Estimates for ideal, clean interfaces

When Mg(0001) in contact with LiYF₄(101) is calculated with ML-r²SCAN+rVV10 (remark: this method failed a lab check: a work of adhesion's change between two substrates), the work of separation W_sep is 0.37 J/m².
When a film of Fm3̄m HgPo(100) on R3̄m NaLuS₂(101̄4) is calculated with ML-r²SCAN+rVV10 (remark: this method failed a lab check: work of separation), the work of separation W_sep is 0.51 J/m².